Predictions of a model fitted to DFT for real and hypothetical materials:

We ran ML-GGA-PBEsol on NiTeSe [Cm] and found that its phonon-limited resistivity at 300 K is 33 μΩ cm. When the AlAs–In$_{0.1875}$Ga$_{0.8125}$As$_{0.5625}$Sb$_{0.4375}$ heterointerface, strained to GaAs (001) is calculated with ML-HSE06 with spin–orbit coupling (remark: this method failed a lab check), the electron barrier from the first layer into the second is -0.1 eV. When amorphous Si–Y–Al–O (21.1 at.% Si, 10.7 at.% Y, 3.9 at.% Al and 64.2 at.% O) is calculated with ML-r²SCAN (remark: a learned potential made the glass), the estimated gap with tail states is 4.7 eV. When the (011) surface plane of Si$_{2}$Se [Ama2] (from the bulk band edges) is calculated with ML-r2SCAN+rVV10, the ionization energy is 4.9 eV. We ran ML-r2SCAN+U+rVV10 on Ni$_{3}$SCl$_{7}$ [Cm] and found that its hole mass is 5 m_e. When the Pr-Mg-Sn compound PrMgSn [Pnma] is calculated with ML-r²SCAN, the formation energy is -0.7 eV/atom. We ran ML-HSE06 on a learned potential's paths on Ag vacancy hopping in silver magnesium tin sulfide (Ag$_{2}$MgSnS$_{4}$) [I$\bar{4}$2m] (ion charge: 1, path: the easiest) and found that its migration barrier is 0.6 eV. We ran ML-r²SCAN on amorphous SiO2/HfO2 with an oxide layer of Ga, at 10.9×10¹⁴ cations/cm² (remark: a learned potential made the glass; this method failed a lab check; the HfO2 is largely crystalline) and found that its threshold shift is 0.13 V. When interstitial In (In$_{i}$) diffusion in praseodymium indium arsenide (Pr$_{5}$InAs$_{4}$) [Cmcm] (path: the easiest) is calculated with ML-r2SCAN+rVV10 on a learned potential's paths, the migration barrier is 0.6 eV. We ran ML-r²SCAN on HfBeBI [P$\bar{6}$] and found that its formation energy is -0.5 eV/atom. When iron rhenium selenide (FeReSe) [Cmcm] is calculated with ML-r²SCAN, the shear modulus is 29 GPa. When the In$_{0.875}$Al$_{0.125}$As$_{0.75}$Sb$_{0.25}$–In$_{0.875}$Ga$_{0.125}$As$_{0.625}$P$_{0.375}$ heterointerface, strained to InP (001) is calculated with ML-HSE06 with spin–orbit coupling (remark: this method failed a lab check), the electron barrier from the first layer into the second is -0.1 eV. When calcium lutetium silicide (CaLuSi$_{2}$) [Pmmn] is calculated with ML-r²SCAN, the shear modulus is 53 GPa. When strontium cadmium fluoride (Sr$_{2}$CdF$_{6}$) [I4/mmm] is calculated with ML-r2SCAN+rVV10, the estimated band gap is 5.3 eV. When a neutral missing C atom (VC) in hafnium niobium carbide (Hf$_{4}$NbC$_{5}$) [R$\bar{3}$m] (C-rich conditions) is calculated with ML-r²SCAN, the formation energy is 0.7 eV. We ran ML-r2SCAN+rVV10 on the fcc Ag (111)/monoclinic Cu$_{2}$SiSe$_{3}$ (010) interface (remark: this method failed a lab check) and found that its work of separation is 1.1 J/m².